# ML estimates

Crystal, Space group, System, Functional, Remark, Result
Ba6PtP, "C2/m, No. 12", (100) face, ML-r2SCAN meta-GGA, -, work function 2.39 eV
ScTaNiPt, Pn-3, (100) surface, ML-r2SCAN meta-GGA, -, work function 3.99 eV
SrPtSi, "P2_13, No. 198", -, ML-r2SCAN meta-GGA, -, formation energy -1.07 eV/atom
Pr3Ni12Sb10S3, "P3m1, No. 156", "Ni–Sb antisite pair, charge: 0", ML-r2SCAN meta-GGA, -, energy to exchange two nearby atoms 2.64 eV
Au2Pb/β-Ga2O3(-201), -, -, ML-r2SCAN meta-GGA, -, interface energy 1.01 J/m²
BaMn3Ge2, "P6_3/mmc, No. 194", "neutral Ba monovacancy (V_Ba), under barium-rich conditions", ML-r2SCAN meta-GGA, -, formation energy 2.63 eV
"non-crystalline MgHfBaON (17 at.% Mg, 14.3 at.% Hf, 13.4 at.% Ba, 47.5 at.% O and 7.7 at.% N)", -, -, ML-r2SCAN+rVV10, a learned potential made the glass, formation energy -2.96 eV/atom
Ba3MgCl8O32, "R-3, No. 148", -, ML-r2SCAN+rVV10, without LO-TO splitting, highest zone-center phonon 1240 cm-1
Lu3InO6, "Ia-3, No. 206", -, ML-r2SCAN meta-GGA, -, formation energy -3.35 eV/atom
FePt3, "Pm-3m, No. 221", "Pt–Fe antisite pair, charge: 0", ML-r2SCAN meta-GGA, -, energy to exchange two nearby atoms 0.81 eV
FrCsNaTaS4, "P-1, No. 2", -, ML-r2SCAN and r2SCAN+rVV10, -, static dielectric constant 6.6
BaY3Te4, "P6_3mc, No. 186", -, ML-HSE06 hybrid DFT, -, estimated band gap 0.00 eV